| Crystal | Space group | System | Theory | Remark | Result |
|---|---|---|---|---|---|
| In₀.₁₂₅Ga₀.₈₇₅As₀.₁₈₇₅Sb₀.₈₁₂₅/In₀.₁₂₅Ga₀.₈₇₅As₀.₈₁₂₅P₀.₁₈₇₅ interface, pseudomorphic on GaSb(001) | - | - | ML-HSE06+SOC | this method failed a lab check | VBM of the first layer relative to the second layer 0.23 eV |
| ZnYPO | R3̄m | substitutional nitrogen on the phosphorus site | ML-HSE06 | further charges may be stable | E(-/0) - E_VBM 1.74 eV |
| GeO₂(101̄0) (P3₁21)/HfO₂(210) (Pca2₁) | - | - | ML-r²SCAN+rVV10 with HSE06 band edges | - | VBM of the film relative to the substrate -0.81 eV |
| glassy germanium-tellurium-selenium (18 at.% Ge, 14 at.% Te and 68 at.% Se) | - | - | ML-r²SCAN with HSE06's shift | a learned potential made the glass; this method failed a lab check | estimated Tauc optical gap 1.39 eV |